Rough figures, taken from calculations and perturbed at random

HfO2 [Pca21], La on Hf's site next to Ta on Hf's site
functional: approximate HSE06
remark: the host may rearrange around La_Hf–Ta_Hf(+2)
ε(2+/1+) − Ev: 0.33 eV